Task: estimate the ML-r2SCAN+rVV10 result for tetragonal Sc2Mg2Zn (No. 139).
Answer: bulk modulus K 57 GPa

Task: estimate the ML-HSE06 result for orthorhombic KYHgCl6 (No. 30).
Answer: estimated E_gap 4.1 eV

Q: What does ML-r²SCAN give for MnAu7Bi (P2/m)?
A: The estimated E_gap is 0.0 eV.

Task: estimate the ML-r2SCAN+rVV10 result for melt-quenched amorphous 55MgO–45HfO2 (mol%) (remark: a learned potential made the glass).
Answer: density 6.7 g/cm³

Q: What does ML-r²SCAN give for the (103) facet of orthorhombic SrSc2TiS6 (No. 19) (from the bulk band edges)?
A: The ionization potential is 6.0 eV.

Q: What does ML-HSE06 give for orthorhombic MnSiO3 (No. 62)?
A: The optical permittivity ε_opt is 3.7.

Task: estimate the ML-r2SCAN+rVV10 result for monoclinic LiNa2ErI6 (No. 8).
Answer: static dielectric constant ε0 8

Task: estimate the ML-r2SCAN+U result for trigonal RaUAsO6 (No. 163).
Answer: me* 12 mₑ